Estimates from a network trained on simulations (not first-principles results).

With ML-r2SCAN meta-GGA, we obtain for VIr$_{20}$Al$_{2}$B$_{6}$ (110) in Fm$\bar{3}$m, cubic a ΔE_OH* (r2SCAN) of -0.88 eV. With ML-r2SCAN+rVV10, we obtain for CuSi in Pnma, orthorhombic a shear modulus of 58 GPa. Calculations on Si$_{24}$Se$_{47}$S (001) in P1, triclinic with ML-r2SCAN meta-GGA yield an IP of 5.88 eV. Calculations on CsGdMgS$_{3}$ in Cmcm, orthorhombic with ML-r2SCAN+rVV10 yield a m$_{e}$* of 3.3 m0. Calculations on a Zn(0001)/Ti$_{5}$Si$_{4}$(001) stack with ML-r2SCAN+rVV10 (remark: this method failed a lab check) yield an ideal work of separation of 2.47 J m⁻². With ML-r2SCAN+rVV10, we obtain for the TiN(100)/1L-h-BN junction an unrelaxed work of adhesion of 0.41 J m⁻². Calculations on CsCuPSe$_{4}$ in I4/mcm, tetragonal with ML-HSE06 hybrid DFT yield a predicted VBM–CBM gap of 1.23 eV. With ML-HSE06 with spin–orbit coupling, we obtain for Si0.75Ge0.125Sn0.125/Si0.875Ge0.125 on Si(001) (remark: this method failed a lab check) a CBO (Si$_{0.875}$Ge$_{0.125}$ − Si$_{0.75}$Ge$_{0.125}$Sn$_{0.125}$) of 0.04 eV.